Machine-learning estimates, not calculations

Crystal	Method	Remark	W_sep [J/m²]
Pmmn Cu3Al(001) on P63/mmc Hf(10-10)	ML-predicted r2SCAN+rVV10	-	3.53
ZnRh2O4(110)/NiSi3P4(102) interface	ML-predicted r2SCAN+rVV10	-	2.68
Ag(110)/Ni3S2(01-12) interface	ML-predicted r2SCAN+rVV10	-	2.36
Os(10-11)/CaAl4O7(110) interface	ML-predicted r2SCAN+rVV10	this method failed a lab check: work of separation	1.94
PtO2(110)/Ga2Se3(010) interface	ML-predicted r2SCAN+rVV10	-	1.29
hexagonal Co(10-10)/ZrB2(11-20) interface	ML-predicted r2SCAN+rVV10	-	3.71
Fd-3m C(100) on F-43m BN(110)	ML-predicted r2SCAN+rVV10	-	3.71
Nb2B3(010)/NbRu(111) interface	ML-predicted r2SCAN+rVV10	-	4.53